Machine-learning estimates, not calculations

alpha-quartz SiO2 in P3221, Y on Si's site next to a vacancy of Si / estimated DFT-HSE06 (remark: shallow levels aren't counted) / (2−/3−) thermodynamic transition level below the conduction band edge 1.58 eV
α-GaN, substitutional W impurity at the Ga site paired with a substitutional Cd impurity at the Ga site / surrogate DFT-HSE06 (remark: shallow levels aren't counted) / (+/0) thermodynamic transition level below the conduction band edge 0.84 eV